These calculated values have been blurred a little, so none is exact

formula, symmetry, system, method, remark, result
cubic Y2O3, -, Zr at a site normally held by Y in the first coordination shell of the Zr_Y substitutional defect, approximate HSE06, -, "energy lowering upon pairing, Zr_Y(-1) + Zr_Y(-1) → Zr_Y–Zr_Y(-2) -0.11 eV"
4H-SiC, P63mc, complex of substitutional C on the Si sublattice and S on the C site, approximate HSE06, C_Si–S_C can rearrange into a lower defect, binding energy (positive if they attract) (C_Si(0) + S_C(+1) → C_Si–S_C(+1)) 1.86 eV
rutile GeO2, -, F_O-Sb_Ge complex, approximate HSE06, -, complex binding energy with E_F at the valence band's top -1.02 eV
wurtzite ZnO, -, Li on Zn's site next to a vacancy of O, approximate HSE06, Li_Zn probably holds its hole too weakly here, reaction energy gain for Li_Zn(-1) + v_O(0) → Li_Zn–v_O(-1) 0.34 eV